Surrogate-model predictions

* monoclinic HfO2 (P21/c), Te on O's site next to interstitial Ni: ML-estimated HSE06 binding energy (positive if they attract) (Te_O(+2) + Ni_i(+2) → Te_O–Ni_i(+4)) -0.21 eV
* h-BN, Mg on B's site next to Zn on B's site: ML-HSE06 binding energy (positive if they attract) (Mg_B(0) + Zn_B(0) → Mg_B–Zn_B(0)) 1.33 eV
* β-SiC, Cr$_{Si}$-N$_{i}$ associate: estimated HSE06 binding energy (positive if they attract) (Cr_Si(+1) + N_i(+1) → Cr_Si–N_i(+2)) 0.47 eV
* InGaZnO$_{4}$ (#10), Hf$_{Ga}$-H$_{i}$ associate, an ordered alloy: ML-estimated HSE06 binding energy (positive if they attract) (Fermi level at mid-gap) -0.14 eV
* beta-Ga$_{2}$O$_{3}$ (#12), In$_{Ga}$-O$_{Ga}$ associate: surrogate HSE06 binding energy (positive if they attract) (In_Ga(0) + O_Ga(0) → In_Ga–O_Ga(0)) 0.31 eV
* wurtzite GaN (P63mc), Ag on Ga's site next to Ge on Ga's site: ML-HSE06 binding energy (positive if they attract) (between neutral defects) 2.91 eV
* rutile TiO2 (P42/mnm), In on Ti's site next to P on O's site: surrogate HSE06 binding energy (positive if they attract) (Fermi level at mid-gap) 0.53 eV
* α-quartz SiO$_{2}$, Y$_{Si}$-O$_{i}$ associate: ML-HSE06 binding energy (positive if they attract) (Y_Si(0) + O_i(+1) → Y_Si–O_i(+1)) 2.17 eV
* zircon (ZrSiO$_{4}$), Al$_{Si}$-Ga$_{O}$ associate: estimated HSE06 binding energy (positive if they attract) (between neutral defects) 3.43 eV
* ceria (CeO2) (Fm-3m), B on Ce's site next to interstitial N: surrogate HSE06 binding energy (positive if they attract) (B_Ce(-1) + N_i(+3) → B_Ce–N_i(+2)) 2.9 eV
* wurtzite AlN (P63mc), La on Al's site next to Mn on Al's site: estimated HSE06 binding energy (positive if they attract) (Fermi level at the valence band's top) -0.21 eV
* zinc-blende InP (#216), Si$_{In}$-C$_{i}$ associate: ML-HSE06 binding energy (positive if they attract) (Si_In(+1) + C_i(-1) → Si_In–C_i(0)) 1.09 eV
* diamond cubic Si (#227), K$_{Si}$-Be$_{i}$ associate: ML-HSE06 binding energy (positive if they attract) (Fermi level at the conduction band's bottom) 1.6 eV
* 2H-MoS2 (P63/mmc), Hf on Mo's site next to Si on S's site: surrogate HSE06 binding energy (positive if they attract) (Hf_Mo(0) + Si_S(0) → Hf_Mo–Si_S(0)) 0.58 eV
* cubic GaAs, La$_{Ga}$-N$_{i}$ associate: estimated HSE06 binding energy (positive if they attract) (La_Ga(0) + N_i(0) → La_Ga–N_i(0)) 0.3 eV
* α-Al2O3 (R-3c), B on Al's site next to Hf on Al's site: surrogate HSE06 binding energy (positive if they attract) (B_Al(+1) + Hf_Al(+1) → B_Al–Hf_Al(+2)) 0.15 eV
* bixbyite In$_{2}$O$_{3}$, C$_{In}$-Li$_{i}$ associate: ML-estimated HSE06 binding energy (positive if they attract) (C_In(+1) + Li_i(+1) → C_In–Li_i(+2)) 0.54 eV
* wurtzite BeO (#186), Ge$_{Be}$-Zn$_{Be}$ associate: ML-predicted HSE06 binding energy (positive if they attract) (Ge_Be(-2) + Zn_Be(0) → Ge_Be–Zn_Be(-2)) 0.71 eV
* rutile SnO2 (P42/mnm), Nb on Sn's site next to interstitial C: ML-predicted HSE06 binding energy (positive if they attract) (Nb_Sn(+1) + C_i(+4) → Nb_Sn–C_i(+5)) -0.98 eV
* hexagonal La2O3 (P-3m1), Al on La's site next to interstitial vanadium (V, which isn't a vacancy): ML-predicted HSE06 binding energy (positive if they attract) (Al_La(0) + vanadium_i(+2) → Al_La–vanadium_i(+2)) 0.9 eV
* rutile GeO$_{2}$, Be$_{Ge}$-Mo$_{Ge}$ associate: ML-estimated HSE06 binding energy (positive if they attract) (between neutral defects) 5.3 eV
* alpha-Ge, F$_{Ge}$-N$_{Ge}$ associate: estimated HSE06 binding energy (positive if they attract) (F_Ge(+1) + N_Ge(0) → F_Ge–N_Ge(+1)) 2.64 eV
* 2H-WS$_{2}$ (#194), F$_{S}$-P$_{W}$ associate: ML-estimated HSE06 binding energy (positive if they attract) (between neutral defects) 1.56 eV
* ordered Hf$_{0.5}$Zr$_{0.5}$O$_{2}$ (#7), Si$_{Hf}$-O$_{i}$ associate, an ordered alloy: ML-HSE06 binding energy (positive if they attract) (between neutral defects) 0.92 eV
* alpha-SnO, In$_{Sn}$-Nb$_{Sn}$ associate: estimated HSE06 binding energy (positive if they attract) (between neutral defects) 0.88 eV
* CuAu-I ordered In$_{0.5}$Ga$_{0.5}$As (#115), Ta$_{In}$-Zn$_{Ga}$ associate, an ordered alloy: ML-estimated HSE06 binding energy (positive if they attract) (between neutral defects) 0.91 eV
* m-ZrO$_{2}$, N$_{O}$-O$_{i}$ associate: surrogate HSE06 binding energy (positive if they attract) (N_O(+4) + O_i(+1) → N_O–O_i(+5)) 1.87 eV
* cubic Y2O3 (Ia-3), Mo on Y's site next to interstitial O: ML-predicted HSE06 binding energy (positive if they attract) (Mo_Y(+3) + O_i(-2) → Mo_Y–O_i(+1)) 2.34 eV
* beta-Si3N4 (P63/m), Mn on Si's site next to a vacancy of N: ML-HSE06 binding energy (positive if they attract) (between neutral defects) 3.21 eV
* zircon-type HfSiO$_{4}$, Mg$_{Si}$-Y$_{Hf}$ associate: surrogate HSE06 binding energy (positive if they attract) (Mg_Si(+1) + Y_Hf(-1) → Mg_Si–Y_Hf(0)) 0.57 eV
* zincite (ZnO), P$_{O}$-Si$_{Zn}$ associate: ML-predicted HSE06 binding energy (positive if they attract) (P_O(-1) + Si_Zn(+2) → P_O–Si_Zn(+1)) 1.36 eV
* zinc-blende Si$_{0.5}$Ge$_{0.5}$ (#216), Hf$_{Ge}$-Ni$_{i}$ associate, an ordered alloy: surrogate HSE06 binding energy (positive if they attract) (Hf_Ge(0) + Ni_i(+1) → Hf_Ge–Ni_i(+1)) 0.31 eV